| compound | symmetry | case | method | remark | (0/-) level relative to the valence band maximum [eV] |
|---|---|---|---|---|---|
| Fe2CrSe4 | P-1 | N_{Se} | ML-r2SCAN+rVV10 with HSE06 band edges | further charges may be stable | 0.16 |
| zinc-blende boron nitride | - | Ru_{N} | ML-DD-RSH-CAM | further charges may be stable | 4.09 |
| Li3LaBi2S6 | Pbam | Vac_{Li} | ML-HSE06 | further charges may be stable | 0.06 |
| wurtzite-derived Mg2PN3 | - | Si_{N} | ML-HSE06 | further charges may be stable | 2.42 |
| Sn2Co2O7 | C2/m | vanadium incorporated on the Co sublattice | ML-r2SCAN with HSE06 band edges | further charges may be stable | 3.10 |
| CaLaCuSeS2 | Cmcm | Vac_{Cu} | ML-r2SCAN with HSE06 band edges | further charges may be stable | 0.19 |
| ZnHfTeO6 | P312 | Hf on Zn's site | ML-r2SCAN with HSE06 band edges | further charges may be stable | 3.83 |
| hafnium oxysulfide (HfOS) | P-6m2 | Vac_{Hf} | ML-r2SCAN+rVV10 with HSE06 band edges | further charges may be stable | 0.82 |
| Cs2InFeO4 | P-3m1 | Ga on In's site | ML-r2SCAN with HSE06 band edges | further charges may be stable | 3.54 |
| β-lithium boron nitride | - | Pt_{Li} | ML-HSE06 | further charges may be stable | 2.61 |
| SrGa2Ge2O8 | P21/c | Sb_{Ge} | ML-DD-RSH-CAM | further charges may be stable | 5.91 |
| Y3GaTe6 | Cmc21 | Ga_{Te} | ML-r2SCAN+rVV10 with HSE06 band edges | further charges may be stable | 1.08 |
| Mg2ZnO3 | Cmc21 | Sb_{O} | ML-HSE06 | further charges may be stable | 3.26 |
| SrCaScUS6 | P1 | Vac_{S} | ML-r2SCAN+rVV10 with HSE06 band edges | further charges may be stable | 2.19 |
| Na3SmTl3W2O7F7 | P-1 | Vac_{Na} | ML-DD-RSH-CAM | further charges may be stable; 4f levels left out | 1.56 |
| Tm3B5O12 | Pmna | N_{O} | ML-r2SCAN with HSE06 band edges | further charges may be stable; 4f levels left out | 2.23 |